Estimated by a model fitted to DFT

crystal  method  remark  separation work [J/m2]
fluorite calcium fluoride (111) on top of orthorhombic SrGa<sub>2</sub>Te<sub>4</sub>(010)  ML-estimated r²SCAN+rVV10  -  0.35
trigonal magnesium bromide (0001) on top of trigonal MgO<sub>2</sub>H<sub>2</sub>(0001)  ML-estimated r²SCAN+rVV10  -  0.21
tetragonal Zr<sub>5</sub>Te<sub>4</sub>(110) on top of cubic potassium magnesium fluoride (110)  ML-estimated r²SCAN+rVV10  this method failed a lab check: work of separation  0.54
hexagonal lithium peroxide (0001) on top of orthorhombic disilicon dinitride oxide (100)  ML-estimated r²SCAN+rVV10  -  1.08